Estimates, from a fitted model

# ML-estimated volume per atom V₀ [Å^3]; ML-estimated thermal conductivity [W/(cm K)]; ML-estimated hardness [GPa]
C6FH4NO4Te: 11.8 0.0156 1.8
ZrSe₁.₇S₀.₃ (space group P3̄m1): 25 0.0439 1.9
TlHg₃P₂Cl₃: 25 0.0062 1.0
Co₀.₀₃Rh₀.₉₇Au₃: 16.0 0.448 1.6
K₅Y₄Si₄S₁₆F: 24 0.0118 2.5
Sm₂Mg₂NiPb₉: 27 0.133 1.6
CaH₂Se₂O₈: 12.6 0.0159 2.3
Cu₂PH₁₂C₄F₅: 9.9 0.0148 1.7
CuAg₂S₂O₆: 13.7 0.0077 2.2
BaZrCl₆: 28 0.0090 1.2
Pr₂FeAl₄As₂: 19.7 0.076 4.9
Ba₂AlSbO₆ (space group P2₁/c): 12.7 0.056 12
Li₂SnGe₃O₉: 11.7 0.0411 6.1
Li₀.₉₇Ni₀.₀₃: 21 0.64 0.13
Er₄Ge₃Pd₃Pt₃: 18.2 0.103 5.3
Os₂TiSi₁₂: 14.5 0.082 11
CdCuO₄: 12.0 0.0418 4.8
KYbCl₃ (space group Pm3̄m): 30 0.0111 0.9
Ca₄Cs₂O₁₅V₄: 16.0 0.0208 4.2
Ba10H7BrNClO: 27 0.0098 2.0
K3LiP2O6F2: 14.9 0.0122 2.5
Cu2Pb: 16.6 0.363 2.8
Pr₂B₅F₂₁: 12.9 0.0235 3.2
ReGaO4: 10.4 0.064 13